Predictions of a model fitted to DFT for real and hypothetical materials (not calculations):

ML-DFT (r2SCAN) run on a-SiO₂/(Sc,Tc)Ox/a-HfO₂ (Sc:Tc = 75:25 in the interlayer) (remark: a learned potential made the glass; this method failed a lab check; the HfO2 is largely crystalline) finished: threshold shift = -0.22 V
ML-DFT (r2SCAN) run on a-SiO₂/(Ba,Na)Ox/a-HfO₂ (Ba:Na = 75:25 in the interlayer) (remark: a learned potential made the glass; this method failed a lab check; the HfO2 is largely crystalline) finished: threshold shift = -1.45 V
ML-DFT (r2SCAN) run on a-SiO₂/(Sr,Ce)Ox/a-HfO₂ (Sr:Ce = 75:25 in the interlayer) (remark: a learned potential made the glass; this method failed a lab check; the HfO2 is largely crystalline) finished: threshold shift = -0.91 V
ML-DFT (r2SCAN) run on amorphous SiO₂/HfO₂ stack with a layer of niobium oxide at a cation areal density of 10.9×10¹⁴ cm⁻² (remark: a learned potential made the glass; this method failed a lab check; the HfO2 is largely crystalline) finished: threshold shift = -0.24 V
ML-DFT (r2SCAN) run on a-SiO₂/(Zr,Th)Ox/a-HfO₂ (Zr:Th = 75:25 in the interlayer) (remark: a learned potential made the glass; this method failed a lab check; the HfO2 is largely crystalline) finished: threshold shift = -0.18 V
ML-DFT (r2SCAN) run on a-SiO₂/(V,Sr)Ox/a-HfO₂ (V:Sr = 75:25 in the interlayer) (remark: a learned potential made the glass; this method failed a lab check; the HfO2 is largely crystalline) finished: threshold shift = -0.47 V
ML-DFT (r2SCAN) run on a-SiO₂/(Lu,Pa)Ox/a-HfO₂ (Lu:Pa = 50:50 in the interlayer) (remark: a learned potential made the glass; this method failed a lab check; the HfO2 is largely crystalline) finished: threshold shift = -0.09 V
ML-DFT (r2SCAN) run on amorphous SiO₂/HfO₂ with a mixed-oxide dipole layer (50% Ba, 50% Yb, 10.9×10¹⁴ cations/cm²) (remark: a learned potential made the glass; this method failed a lab check; the HfO2 is largely crystalline) finished: threshold shift = -0.92 V